Machine-learning estimates, not calculations

formula & method & remark & result \\
\hline
Y(0001) on TiO2(110) (rutile structure) & estimated r²SCAN+rVV10 & this method failed a lab check: a work of adhesion's change between two substrates & work of separation (WoS) 3.65 J/m^2 \\
cubic LaTe(100) grown on B1 LiF(100) & estimated r²SCAN+rVV10 & this method failed a lab check: work of separation & work of interfacial separation 0.29 J/m^2 \\